formula; symmetry; theory; direct absorption coefficient at 589 nm [per μm]
triclinic K₁₀SnP₄O₁₆; P1; ML-r²SCAN+rVV10 shifted to the HSE06 gap; 0.0
LiAgSiF6; P-31c; ML-r²SCAN+rVV10 shifted to the HSE06 gap; 0.0
orthorhombic ScCsO₂; Pbca; ML-r²SCAN shifted to the HSE06 gap; 0.0
tetragonal CdLiCsTe₂; I-4m2; ML-r²SCAN shifted to the HSE06 gap with spin–orbit coupling; 1.0